A machine-learned model estimated all of the following values to approximate the stated functional; they are not calculations or measurements. Some random noise has been added.

In the case of the Pt interstitial complexed with the H interstitial in quartz-type GeO2, the binding energy (positive if they attract) (between neutral defects) from ML-HSE06 is 2.0 eV.
What does ML-HSE06 give for the binding energy (positive if they attract) (between neutral defects) of a pair made of a calcium dopant on a silicon site and a titanium dopant on a zirconium site in zircon (ZrSiO₄)? 0.70 eV.
In this work, the pairing energy (positive means attraction) for neutral pair from neutral constituents for the complex formed by an interstitial Au atom and an interstitial Sc atom (Au_i–Sc_i) in rutile GeO2 at the ML-HSE06 level is 1.69 eV.
Result for Se substituting for S in the first coordination shell of a single C atom replacing S in monolayer MoS2, ML-HSE06 level, pair stabilization energy (energy saved by combining two neutral defects into a neutral complex): 0.7 eV.
Evaluating the E_b for neutral pair from neutral constituents (positive if bound) for the Se_As–Sr_B center in cubic boron arsenide with ML-HSE06 gives about 2.8 eV.
ML-HSE06 | Ba on La's site next to interstitial Fe in hexagonal La2O3 (P-3m1) | binding energy for neutral defects (> 0 is attractive) | 4.7 eV
Within ML-HSE06, the binding energy for neutral defects (energy cost of separating the pair) for the Mg–S complex (Mg_{Ca}–Sᵢ) in fluorite CaF₂ comes to 2.2 eV.
Within the ML-HSE06 approximation, the binding energy (neutral pair from neutral constituents, isolated defects minus complex) for interstitial Co next to interstitial Hf in zinc-blende CdTe (F-43m) takes the value 2.3 eV.
Applied to a pair made of interstitial B and interstitial Ni (Bᵢ–Niᵢ) in B3 aluminium arsenide, ML-HSE06 gives the pair binding energy (neutral defects, positive if bound) as about 1.93 eV.
For the (Bi_O + Na_Sr) complex in tetragonal STO, we find the ML-HSE06 E_b (neutral pair from neutral constituents, positive = bound) to be about 3.0 eV.
The binding energy (isolated defects minus complex) for neutral pair from neutral constituents for Mo_{i}–Ru_{i} in molybdenite (MoS2) (P63/mmc), according to ML-HSE06, is 1.1 eV.
The ML-HSE06 value of the pair binding energy (neutral defects, > 0 is attractive) for the V_{O}–Re_{In} complex in monoclinic ZnGaInO4 (No. 10, an ordered alloy) is about -0.1 eV.
ML-HSE06 | the lithium-niobium pair (Li_i–Nb_i) in zincblende cadmium(II) telluride | association energy for neutral defects (energy cost of separating the pair) | about 0.7 eV
The table lists the ML-HSE06 pair binding energy (neutral pair from neutral constituents, positive if bound) for Re(Si)-Li(i) in disilicon dinitride oxide (Si2N2O) (Cmc21) as 5.15 eV.
Next is a pair made of interstitial Al and a La substitutional on Zn in InGaZnO4 (indium gallium zinc oxide) (P2/m, monoclinic, alloy with ordered site occupancy), where ML-HSE06 puts the binding energy (positive if they attract) (between neutral defects) at -0.6 eV.
For reference, the ML-HSE06 binding energy of the complex (positive = bound) for neutral defects for V_{O}–Fe_{i} in cubic Y2O3 is about 1.91 eV.
System: a complex of Cl on the O site and an interstitial Ti atom in cubic O$_{3}$Y$_{2}$ (Ia$\bar{3}$, No. 206); functional: ML-HSE06; association energy (neutral defects, positive if bound): -0.36 eV.
